A fitted model's guesses (not calculations):

Crystal  Space group  Theory  Predicted band gap [eV]
Sc3GeSe2  C2/c, monoclinic  ML-HSE06  0.00
Si3PoTe2O12  Cc, monoclinic  ML-HSE06  4.74
Fr5AsH2  Cmmm, orthorhombic  ML-HSE06  0.69
Ga2Cu3O8  C2/m, monoclinic  ML-HSE06  0.84
orthorhombic MnSb2S4  -  ML-G0W0 with spin-orbit coupling  1.60
Sr5Ca2Hf2Mg2GeS14  P21/c, monoclinic  ML-HSE06  2.06
K8Tl3Nb2O6F9  Pnma, orthorhombic  ML-DD-RSH-CAM with spin-orbit coupling  5.19
potassium tetratitanate  P-1, triclinic  ML-HSE06  4.87
BaMgGeS4  P21/m, monoclinic  an ML model of an optimally tuned hybrid with spin-orbit coupling  4.06
CdZr6Br12  R-3, rhombohedral  ML-HSE06  1.02
Bi16NbSb15Te47Br  Cm, monoclinic  ML-HSE06  0.70
CoRh2Se4  Fd-3m, cubic  ML-DD-RSH-CAM with spin-orbit coupling  1.03